# Output of a DFT surrogate for possibly hypothetical materials (not simulated directly)

LiDyPd₆O₈ (#200) was studied in ML-HSE06 (remark: 4f levels left out), where its predicted energy gap equals 0.12 eV.

Within ML-HSE06, Au₆Ge₇Si₃Ni₁₂ (#5) is found to have a predicted energy gap of 0.00 eV.

Ni4Nd2S6O25 (P-3) was studied in ML-HSE06 (remark: 4f levels left out), where its predicted energy gap equals 5.68 eV.

Mn₂V₅Cr₅Ga₃N₅ (#164) was studied in ML-HSE06, where its predicted energy gap equals 0.00 eV.

Li₃PaS₄ (#13) was studied in ML-HSE06, where its predicted energy gap equals 2.85 eV.

La₄Nb₂FeO₁₂ (#15) was studied in ML-HSE06, where its predicted energy gap equals 2.45 eV.

Within ML-HSE06, AlHf₂O₃ (#14) is found to have a predicted energy gap of 0.00 eV.

Mn3CoPd28 (P4/nmm) was studied in ML-HSE06, where its predicted energy gap equals 0.00 eV.